| Formula | Space group | Method | Hole mass [m_e] |
|---|---|---|---|
| C13H14O7 | C2/c | ML-r²SCAN+rVV10 | 9.5 |
| H2O10SrV2Zn3 | R-3m | ML-r²SCAN | 2.35 |
| SiSe4 | P-4 | ML-r²SCAN+rVV10 | 1.46 |
| BiCuP11SnSr2 | P-1 | ML-r²SCAN+rVV10 | 1.35 |
| B2BaLi4N4 | P-1 | ML-r²SCAN | 2.08 |
| ZrZn2Se4S3 | P1 | ML-r²SCAN+rVV10 | 1.03 |
| InIr3O24P6 | P1 | ML-r²SCAN+U | 9.2 |
| Al2Cs3P3 | P21/m | ML-r²SCAN+rVV10 | 1.79 |
| O7Pr3S | Amm2 | ML-r²SCAN | 3.3 |
| potassium tantalum fluoride | Pnma | ML-r²SCAN | 28.7 |
| BaPt2S3 | P41212 | ML-r²SCAN | 1.39 |
| double perovskite La2O6PtZn | - | ML-r²SCAN | 2.22 |